# Surrogate-model predictions for materials that may not exist (not first-principles results)

With ML-r²SCAN and r²SCAN+rVV10, we obtain for Hg6GeS8 in P-42m an ε_s of 19.6.
Calculations on SrPdVO5 in P-1 with ML-r²SCAN+U and HSE06 yield an ε_s of 13.4.
With ML-DFT-r2SCAN, we obtain for BaAl4GeTe5 in P-1 an ε_s of 13.5.
Calculations on AuLuS2 in Pnma with ML-r²SCANh yield an ε_s of 12.7.
Calculations on InAl26P27 in F-43m with ML-DFT-r2SCAN yield an ε_s of 9.6.
Calculations on Zn4MnTe4S in P1 with ML-r²SCAN+rVV10 and PBEsol+U yield an ε_s of 10.8.
Calculations on CdMn5Cl12 in C2/m with ML-r²SCAN+U+rVV10 and HSE06 yield an ε_s of 6.7.
With ML-PBEsol+U, we obtain for CoSnTa2O8 in P-1 an ε_s of 27.3.
With ML-DFT-r2SCAN, we obtain for Cu2CaO4 in I41/amd an ε_s of 10.3.
Calculations on SrLaAuSe3 in Cmcm with ML-r²SCAN and r²SCAN+rVV10 yield an ε_s of 17.4.
Calculations on BaSeS2 in C2/c with ML-DFT-HSE06 yield an ε_s of 11.4.
Calculations on BaErAgO3 in C2/m with ML-r²SCANh yield an ε_s of 15.3.
With ML-r²SCAN+U and HSE06, we obtain for LiCrF4 in P21/c an ε_s of 6.24.
With ML-r²SCAN and HSE06, we obtain for Cs4K7Pd4F21 in R-3 an ε_s of 6.8.
With ML-DFT-r2SCAN, we obtain for K4Hf5O12 in P-3m1 an ε_s of 15.5.
With ML-r²SCAN and r²SCAN+rVV10, we obtain for Ba3TeS2 in P-3m1 an ε_s of 12.5.
With ML-r²SCAN and r²SCAN+rVV10, we obtain for Zn2BeTe2Se in Cmc21 an ε_s of 9.5.
With ML-DFT-r2SCAN, we obtain for HfZrBi4O10 in P1 an ε_s of 49.7.
Calculations on Ca2Co2Si4O11(OH)4·2H2O in C2 with ML-r²SCAN+U and HSE06 yield an ε_s of 7.8.
Calculations on Na6HfCu8O12 in Aea2 with ML-r²SCAN and HSE06 yield an ε_s of 9.1.
Calculations on Y2PC2F17 in P2/m with ML-r²SCAN and r²SCAN+rVV10 yield an ε_s of 4.63.
With ML-r²SCAN0, we obtain for SrCdHf2O6 in Cmcm an ε_s of 31.7.
With ML-r²SCAN and r²SCAN+rVV10, we obtain for AuRhS2 in R-3m an ε_s of 12.3.
With ML-r²SCAN+U and PBEsol+U, we obtain for MoPb2WSe8 in P1 an ε_s of 19.4.